These calculated values have been blurred a little, so none is exact

monoclinic HfO2, nearest-neighbor pair of Si on the Hf site and La on the Hf site by approximate HSE06 (remark: the host may rearrange around La_Hf–Si_Hf(+2); the host may rearrange around La_Hf(+1)) => binding energy of the complex formed via La_Hf(+1) + Si_Hf(+1) → La_Hf–Si_Hf(+2) 0.54 eV